an ML model of the study of adsorption in HSE06 (starting from r2SCAN's structures) predicts that the (100) face of cubic barium plutonate has a HSE06 ΔE<sub>ads</sub>(O) of 2.11 eV.
ML-DFT (r2SCAN) gives the (110) surface of Pd10Rh5Se4S8 (I4/m) a hydrogen adsorption energy calculated with the r²SCAN functional of -0.26 eV.
ML-DFT (r2SCAN) gives the (001) face of Ti<sub>5</sub>Mn<sub>4</sub>Al (P4/mmm) a r²SCAN adsorption energy of NH<sub>3</sub> of -1.16 eV.
ML-RPBE gives the (111) surface of VCr6Ge6 (Fddd) a DFT (RPBE) adsorption energy for O* of -0.82 eV.
ML-RPBE gives the (0001) face of Si<sub>2</sub>Zn (P6<sub>3</sub>/mmc) a DFT (RPBE) adsorption energy for O* of -0.42 eV.
an ML model of the study of adsorption in HSE06 (starting from r2SCAN+rVV10's structures) predicts that the (001) face of In<sub>2</sub>GeS (I-42d) has a HSE06 ΔE<sub>ads</sub>(H) of 0.18 eV.
ML-RPBE gives the (101) surface of LuCoSn (Pnma) a DFT (RPBE) adsorption energy for C* of 2.12 eV.
ML-RPBE gives the (011) face of FrNb<sub>3</sub>O<sub>8</sub> (Ibam) a DFT (RPBE) adsorption energy for O* of 2.89 eV.
ML-RPBE predicts that the (010) surface of Cu4Ge3Te5 (Pca21) has a DFT (RPBE) adsorption energy for H* of 0.57 eV.
ML-BEEF-vdW, on RPBE's structures gives the (10-1) face of Sr<sub>8</sub>PdIn<sub>2</sub> (C2/m) a ΔE_CO* (BEEF-vdW) of -1.21 eV.
ML-DFT (r2SCAN) gives the (103) face of BaAg<sub>2</sub>S<sub>2</sub> (I4/mmm) a r²SCAN adsorption energy of COOH of -0.06 eV.
ML-RPBE gives the (110) surface of Ta2Ni21B6 (Fm-3m) a DFT (RPBE) adsorption energy for O* of -1.12 eV.